Rough figures, taken from calculations and perturbed at random

{"compound": "α-alumina", "space_group": "R3̄c, #167", "system": "(La_Al + C_O) complex", "method": "approximate HSE06", "remark": "C_O–La_Al(+6) may not be converged; C_O–La_Al(+4) may not be converged; the host may rearrange around C_O–La_Al(+4); the host may rearrange around C_O–La_Al(+6)", "(6+/4+) charge transition level below the CBM [eV]": 6.51}
{"compound": "HfO2", "space_group": "Pca21", "system": "N on O's site next to Si on Hf's site", "method": "approximate HSE06", "(3+/+) charge transition level below the CBM [eV]": 3.83}